Surrogate-model predictions

* HfN(100) (Fm-3m) deposited on Ar(111) (Fm-3m): surrogate r²SCAN+rVV10 (remark: this method failed a lab check: work of separation) interfacial work of separation 0.2 J/m2
* TaO2(100) (P4_2/mnm) deposited on YMg(110) (Pm-3m): surrogate r²SCAN+rVV10 interfacial work of separation 1.8 J/m2
* Pt2Ge(11-21) (P-62m) deposited on TbMg(100) (Pm-3m): surrogate r²SCAN+rVV10 interfacial work of separation 3.7 J/m2
* Mo(100) (Im-3m) deposited on ScSb(100) (Fm-3m): surrogate r²SCAN+rVV10 interfacial work of separation 2.7 J/m2
* Au(111) (Fm-3m) deposited on Pt2Te3(0001) (R-3m): surrogate r²SCAN+rVV10 interfacial work of separation 1 J/m2
* Pd2B(101) (Pnnm) deposited on NiS(11-20) (R3m): surrogate r²SCAN+rVV10 interfacial work of separation 1.6 J/m2
* LaAlO3(10-14) (R-3c) deposited on HoNiSb(110) (F-43m): surrogate r²SCAN+rVV10 interfacial work of separation 1.4 J/m2
* AgMg(110) on PbF2(110) (fluorite structure): surrogate r²SCAN+rVV10 (remark: this method failed a lab check: a work of adhesion's change between two substrates) interfacial work of separation 0.8 J/m2
* ScGe(001) (Cmcm) deposited on TiO2(101) (I4_1/amd): surrogate r²SCAN+rVV10 (remark: this method failed a lab check: work of separation) interfacial work of separation 1.5 J/m2
* WB(001) (I4_1/amd) deposited on BiI3(0001) (R-3): surrogate r²SCAN+rVV10 (remark: this method failed a lab check: work of separation) interfacial work of separation 0.4 J/m2
* Pnma IrGe(001) on Fm-3m MgS(100): surrogate r²SCAN+rVV10 (remark: this method failed a lab check: work of separation) interfacial work of separation 0.7 J/m2
* Zn2PN3(100) (Cmc2_1) deposited on BaCu2O2(100) (I4_1/amd): surrogate r²SCAN+rVV10 interfacial work of separation 1.6 J/m2
* RbH(110) (Fm-3m) deposited on BiScO3(010) (Cc): surrogate r²SCAN+rVV10 interfacial work of separation 1.2 J/m2
* RuO2(100) (P4_2/mnm) deposited on Mo(100) (Im-3m): surrogate r²SCAN+rVV10 interfacial work of separation 4.2 J/m2
* V3Sn(100) (Pm-3n) deposited on VNi3(001) (I4/mmm): surrogate r²SCAN+rVV10 interfacial work of separation 4.7 J/m2
* Cr3C(011) (Pnma) deposited on ZrGe2(010) (Cmcm): surrogate r²SCAN+rVV10 interfacial work of separation 3.9 J/m2
* ZrO2(11-1) (P2_1/c) deposited on Rb2O(100) (Fm-3m): surrogate r²SCAN+rVV10 interfacial work of separation 0.4 J/m2
* TmMg(100) (Pm-3m) deposited on SmSF(001) (P4/nmm): surrogate r²SCAN+rVV10 (remark: this method failed a lab check: work of separation) interfacial work of separation 2.4 J/m2
* ScRh3(111) (Pm-3m) deposited on Ti5Al2C3(0001) (R-3m): surrogate r²SCAN+rVV10 interfacial work of separation 5 J/m2
* I4/mcm Ta5Ge3(101) on Imma BaAg2(011): surrogate r²SCAN+rVV10 interfacial work of separation 1.8 J/m2
* ScB2(0001) (P6/mmm) deposited on AgAlTe2(103) (I-42d): surrogate r²SCAN+rVV10 (remark: this method failed a lab check: work of separation) interfacial work of separation 2.2 J/m2
* MgPd(110) (Pm-3m) deposited on Cr2O3(0001) (R-3c): surrogate r²SCAN+rVV10 (remark: this method failed a lab check: work of separation) interfacial work of separation 2.5 J/m2
* CuS(0001) (P6_3/mmc) deposited on Sc2Si2O7(110) (C2/m): surrogate r²SCAN+rVV10 (remark: this method failed a lab check: work of separation) interfacial work of separation 0.6 J/m2
* Y(0001)/Ti2N(101) stack: surrogate r²SCAN+rVV10 (remark: this method has passed no lab check, and failed one on pairs that react) interfacial work of separation 2.6 J/m2
* NbAs(101) (I4_1md) deposited on Sb2TeSe2(0001) (R3m): surrogate r²SCAN+rVV10 (remark: this method failed a lab check: work of separation) interfacial work of separation 1 J/m2
* RuAl(110) (Pm-3m) deposited on Bi2O3(010) (P2_1/c): surrogate r²SCAN+rVV10 (remark: this method failed a lab check: work of separation) interfacial work of separation 1 J/m2
* Ti2GaN(10-10) (P6_3/mmc) deposited on Si(110) (Fd-3m): surrogate r²SCAN+rVV10 (remark: this method failed a lab check: work of separation) interfacial work of separation 1.7 J/m2
* Al(110) (Fm-3m) deposited on Li2ZrF6(10-10) (P-31m): surrogate r²SCAN+rVV10 (remark: this method failed a lab check: work of separation) interfacial work of separation 0.2 J/m2
* P63/mmc Hf2S(0001) on Pm-3m PrB6(111): surrogate r²SCAN+rVV10 interfacial work of separation 3.5 J/m2
* FeCo(110) (Pm-3m) deposited on Pb2ZrTiO6(110) (I4mm) [perovskite (100)]: surrogate r²SCAN+rVV10 (remark: this method failed a lab check: work of separation) interfacial work of separation 1.6 J/m2
* Rh(111) (Fm-3m) deposited on MgAl2O4(100) (Fd-3m): surrogate r²SCAN+rVV10 (remark: this method failed a lab check: work of separation) interfacial work of separation 1.6 J/m2
* Ga(010)/YF3(111) stack: surrogate r²SCAN+rVV10 (remark: this method failed a lab check: a work of adhesion's change between two substrates) interfacial work of separation 0.4 J/m2